Surrogate-model predictions

{"formula": "hexagonal Nb2GaC(0001)/tetragonal Zr5Te4(100) stack", "xc": "ML-r2SCAN+rVV10", "separation work [J m-2]": 1.96}
{"formula": "cubic ZrRu(111)/α-Pt2Si(100) stack", "xc": "ML-r2SCAN+rVV10", "separation work [J m-2]": 4.1}
{"formula": "Fm-3m Ir(100) on Pbca PdSe2(001)", "xc": "ML-r2SCAN+rVV10", "remark": "this method failed a lab check: work of separation", "separation work [J m-2]": 2.2}
{"formula": "cubic Fe4N(100)/orthorhombic Bi2SiO5(110) stack", "xc": "ML-r2SCAN+rVV10", "remark": "this method failed a lab check: work of separation", "separation work [J m-2]": 2.29}